## amorphous 64.9SiO$_{2}$·18.2K$_{2}$O·16.9P$_{2}$O$_{5}$
ML-r2SCAN+rVV10 results
remark: a learned potential made the glass
formation energy: -2.70 eV/atom

## amorphous 68.8ZnO·23.7SnO$_{2}$·7.5Ga$_{2}$O$_{3}$
ML-r2SCAN+rVV10 results
remark: a learned potential made the glass
formation energy: -1.68 eV/atom

## amorphous Ir86Si8Zr6 oxide
ML-r2SCAN+rVV10 results
remark: a learned potential made the glass
formation energy: -1.51 eV/atom

## amorphous 48.2La$_{2}$O$_{3}$·27.2Bi$_{2}$O$_{3}$·24.6ZrO$_{2}$
ML-r2SCAN+rVV10 results
remark: a learned potential made the glass
formation energy: -2.97 eV/atom

## amorphous Co58Mo31Sr6Ge5
ML-r²SCAN results
remark: a learned potential made the glass
formation energy: 0.23 eV/atom

## amorphous Al34La33Si33 oxide
ML-r2SCAN+rVV10 results
remark: a learned potential made the glass
formation energy: -3.36 eV/atom

## amorphous 46.8Y$_{2}$O$_{3}$·38.7ZrO$_{2}$·8.9Sc$_{2}$O$_{3}$·5.6Al$_{2}$O$_{3}$
ML-r2SCAN+rVV10 results
remark: a learned potential made the glass
formation energy: -3.76 eV/atom

## amorphous Si63Al37 oxynitride with 55% N
ML-r2SCAN+rVV10 results
remark: a learned potential made the glass
formation energy: -1.94 eV/atom

## amorphous 79.5ZrO$_{2}$·20.5Nb$_{2}$O$_{5}$
ML-r2SCAN+rVV10 results
remark: a learned potential made the glass
formation energy: -3.36 eV/atom

## a-Ge$_{19}$Sb$_{12}$Te$_{27}$Se$_{42}$
ML-r2SCAN+rVV10 results
remark: a learned potential made the glass
formation energy: -0.10 eV/atom

## amorphous Al$_{63}$Ge$_{37}$ alloy
ML-r²SCAN results
remark: a learned potential made the glass
formation energy: 0.11 eV/atom

## a-Si$_{85}$C$_{7}$N$_{8}$ (ρ = 2.216 g/cm³)
ML-r2SCAN+rVV10 results
remark: a learned potential made the glass
formation energy: 0.18 eV/atom

## a-Ga$_{30}$Ge$_{25}$Se$_{45}$
ML-r2SCAN+rVV10 results
remark: a learned potential made the glass
formation energy: -0.33 eV/atom

## a-Ge$_{38}$Si$_{62}$
ML-r2SCAN+rVV10 results
remark: a learned potential made the glass
formation energy: 0.20 eV/atom

## amorphous 86.4TeO$_{2}$·13.6Nb$_{2}$O$_{5}$
ML-r2SCAN+rVV10 results
remark: a learned potential made the glass
formation energy: -1.55 eV/atom

## a-Ge$_{53}$Te$_{16}$S$_{31}$
ML-r2SCAN+rVV10 results
remark: a learned potential made the glass
formation energy: -0.05 eV/atom

## a-Ge$_{9}$Sb$_{45}$Te$_{46}$
ML-r2SCAN+rVV10 results
remark: a learned potential made the glass
formation energy: 0.05 eV/atom

## amorphous 56.2Ta$_{2}$O$_{5}$·43.8CaO
ML-r2SCAN+rVV10 results
remark: a learned potential made the glass
formation energy: -3.15 eV/atom

## a-Mg$_{41}$Ge$_{21}$Te$_{38}$
ML-r2SCAN+rVV10 results
remark: a learned potential made the glass
formation energy: -0.53 eV/atom

## a-Al$_{13}$Sb$_{11}$Te$_{37}$Se$_{39}$
ML-r2SCAN+rVV10 results
remark: a learned potential made the glass
formation energy: -0.24 eV/atom

## amorphous Ge4Ca67Se29
ML-r2SCAN+rVV10 results
remark: a learned potential made the glass
formation energy: -0.96 eV/atom

## a-B$_{75}$C$_{7}$N$_{18}$ (ρ = 3.087 g/cm³)
ML-r2SCAN+rVV10 results
remark: a learned potential made the glass
formation energy: -0.07 eV/atom

## amorphous 65SiO$_{2}$·19TiO$_{2}$·16HfO$_{2}$
ML-r2SCAN+rVV10 results
remark: a learned potential made the glass
formation energy: -3.14 eV/atom

## amorphous 54Bi$_{2}$O$_{3}$·46B$_{2}$O$_{3}$
ML-r2SCAN+rVV10 results
remark: a learned potential made the glass
formation energy: -1.86 eV/atom

## amorphous Ta64Zn36 oxide
ML-r2SCAN+rVV10 results
remark: a learned potential made the glass
formation energy: -2.69 eV/atom

## amorphous 48.8B$_{2}$O$_{3}$·45PbO·6.2Al$_{2}$O$_{3}$
ML-r2SCAN+rVV10 results
remark: a learned potential made the glass
formation energy: -2.30 eV/atom

## amorphous La66Fe19Al15 oxynitride with 36% N
ML-r2SCAN+rVV10 results
remark: a learned potential made the glass
formation energy: -2.61 eV/atom

## amorphous Ni$_{49}$Fe$_{45}$Cu$_{6}$ alloy
ML-r²SCAN results
remark: a learned potential made the glass
formation energy: 0.06 eV/atom

## amorphous Hf92Ba8 oxynitride with 41% N
ML-r2SCAN+rVV10 results
remark: a learned potential made the glass
formation energy: -2.86 eV/atom

## a-Sb$_{83}$Te$_{17}$
ML-r2SCAN+rVV10 results
remark: a learned potential made the glass
formation energy: 0.08 eV/atom

## amorphous Al46B27Li27 oxide
ML-r2SCAN+rVV10 results
remark: a learned potential made the glass
formation energy: -2.87 eV/atom

## amorphous Hf$_{95}$Si$_{5}$ alloy (ρ = 3.450 g/cm³)
ML-r2SCAN+rVV10 results
remark: a learned potential made the glass
formation energy: 0.30 eV/atom